Rough figures, taken from calculations and perturbed at random

approximate DFT-HSE06 run on rhombohedral LaAlO3 (space group No. 167), Ca(La) center finished: (0/1-) level's depth below the conduction band minimum = 4.5 eV
approximate DFT-HSE06 run on 4H-SiC, B(Si)–H(i) complex (remark: at or just beyond a band edge in HSE06) finished: (1-/2-) level's depth below the conduction band minimum = -0.17 eV